Machine-learning estimates, not calculations

monoclinic HfO2 (P2_1/c), defect pair of substitutional Sr on the Hf site and an interstitial Ni atom by surrogate HSE06 (remark: shallow levels aren't counted) -> E(+2/+1) - E_VBM 0.58 eV